tetragonal Nb2O8Sr3 [P42/mnm] / ML-r2SCAN meta-GGA / predicted gap slope with log volume -1.1 eV
tetragonal GeS (germanium(II) sulfide) [P4/nmm] / ML-r2SCAN+rVV10 / predicted gap slope with log volume 5.0 eV
CaLaCuTeS2 [Cmcm] / ML-r2SCAN+rVV10 / predicted gap slope with log volume -1.0 eV
trigonal Ag3Cr3Se15Th3Y2 [P3] / ML-r2SCAN meta-GGA / predicted gap slope with log volume 0.4 eV
orthorhombic CaO11Sn5 [Pnma] / ML-r2SCAN meta-GGA / predicted gap slope with log volume -8.4 eV
monoclinic Ba2Ca3Sb4 [P21/c] / ML-r2SCAN+rVV10 / predicted gap slope with log volume 1.4 eV
Zn6Te3Se2S [C2/m] / ML-r2SCAN+rVV10 / predicted gap slope with log volume -2.4 eV
rhombohedral KLaS3 [R-3c] / ML-r2SCAN meta-GGA / predicted gap slope with log volume 0.3 eV
C6H11N7O4 [C2/c] / ML-r2SCAN meta-GGA / predicted gap slope with log volume 1.2 eV
tetragonal LiO2Y [I-42d] / ML-r2SCAN meta-GGA / predicted gap slope with log volume -3.1 eV
monoclinic Ga2S5Si [P21/c] / ML-r2SCAN+rVV10 / predicted gap slope with log volume 0.9 eV
Ra3WO5Cl2 [Cmcm] / ML-r2SCAN meta-GGA / predicted gap slope with log volume 0.2 eV
monoclinic CaGa2S6Te [C2/c] / ML-r2SCAN meta-GGA / predicted gap slope with log volume -0.5 eV
In2Cu(SeO4)2(OH)4 [P21/c] / ML-r2SCAN meta-GGA / predicted gap slope with log volume 0.2 eV
rhombohedral Mo4O24Ta4TeY7 [R32] / ML-r2SCAN+U / predicted gap slope with log volume 0.4 eV
monoclinic CrSO4·3H2O [Cc] / ML-r2SCAN+U / predicted gap slope with log volume 1.5 eV
orthorhombic CCl2Cs2O6V2 [Cmm2] / ML-r2SCAN+U / predicted gap slope with log volume 0.5 eV
monoclinic Ag3HfInO5 [C2/m] / ML-r2SCAN meta-GGA / predicted gap slope with log volume -1.7 eV
Sn12H8N4NiO2 [P21/c] / ML-r2SCAN+rVV10 / predicted gap slope with log volume 3.1 eV
triclinic Ag2O5Sb2 [P-1] / ML-r2SCAN meta-GGA / predicted gap slope with log volume -0.6 eV
monoclinic Hf3MnO9 [C2/c] / ML-r2SCAN+U / predicted gap slope with log volume -1.1 eV
triclinic BiCsF2O4S [P-1] / ML-r2SCAN meta-GGA / predicted gap slope with log volume -0.6 eV
monoclinic CuF6GaK [C2/c] / ML-r2SCAN meta-GGA / predicted gap slope with log volume 0.7 eV
Ruddlesden-Popper F7K3Zn2 / ML-r2SCAN+U / predicted gap slope with log volume -2.7 eV
monoclinic Cu2K4STe2 [C2/c] / ML-r2SCAN+rVV10 / predicted gap slope with log volume -1.7 eV
Ba2Sn(BO3)2 [C2/m] / ML-r2SCAN+U / predicted gap slope with log volume 2.0 eV
rhombohedral Mg3NaO6P [R-3c] / ML-r2SCAN meta-GGA / predicted gap slope with log volume -9.3 eV
hexagonal GaH6NO6Sb2 [P63mc] / ML-r2SCAN+rVV10 / predicted gap slope with log volume 0.8 eV
monoclinic Br2Ca2HgO2 [C2/m] / ML-r2SCAN meta-GGA / predicted gap slope with log volume -0.5 eV
orthorhombic Ca3S22Se11Ti15 [Pnma] / ML-r2SCAN meta-GGA / predicted gap slope with log volume 0.8 eV
rhombohedral LaMgNO [R3m] / ML-r2SCAN meta-GGA / predicted gap slope with log volume 1.6 eV
tetragonal GaHf2O8Ta [I-42m] / ML-r2SCAN meta-GGA / predicted gap slope with log volume -2.9 eV